formula	symmetry	case	theory	remark	result
ordered RhGe0.75Si0.25	Ibam	-	ML-DFT (r2SCAN)	-	predicted band gap 0.0 eV
Ca2Cu3IrSn4	P-4m2	-	ML-DFT (r2SCAN)	-	predicted band gap 0.0 eV
LaY2Si7Ag2	P3	-	ML-DFT (r2SCAN)	without LO-TO splitting	highest Γ-point phonon frequency 450 cm⁻¹
P-62m CaAgP (10-10) with a Cmcm Pd3Te2 (010) overlayer	-	-	ML-r²SCAN+rVV10 with HSE06 band edges	this method failed a lab check	Schottky barrier Φ_n 0.2 eV
amorphous Si64La36 oxynitride with 6% N	-	-	ML-DFT (r2SCAN)	a learned potential made the glass	formation energy -3.1 eV atom⁻¹
non-crystalline Si0.95Sc0.05O0.99N0.66	-	-	ML-DFT (r2SCAN)	a learned potential made the glass	predicted band gap E_g including band-tail states 3.2 eV
Cr8Ru2N5	P-3m1	(01-12) facet	ML-DFT (r2SCAN)	-	E_surf 2.0 J/m2
non-crystalline Se36Sb34Sn30	-	-	ML-r²SCAN+rVV10	a learned potential made the glass	Young modulus 29 GPa
Ta3Sn/6H-SiC (0001) contact	-	-	ML-DFT (r2SCAN)	-	interfacial energy 1.6 J/m2
La3Si4	Immm	(100) facet	ML-DFT (r2SCAN)	-	electron work function 2.9 eV
V4Co2N	Fd-3m	interchange of one Co atom and one V atom, charge: 0	ML-DFT (r2SCAN)	-	formation energy of a close antisite pair 1.2 eV
LiTaO3 (10−10)–Pt (111) interface	-	-	ML-r²SCAN+rVV10 with HSE06 band edges	-	Schottky barrier Φ_n 2.3 eV